Machine-learning estimates, not calculations

crystal & theory & work of separation [J/m²] \\
\hline
I4/mmm NbPd3(101) on I4/mcm Mo5Si3(100) & estimated r²SCAN+rVV10 & 4.7 \\
orthorhombic Nb$_5$B$_6$(010) covered by tetragonal Ir$_3$Si(001) & estimated r²SCAN+rVV10 & 5.7 \\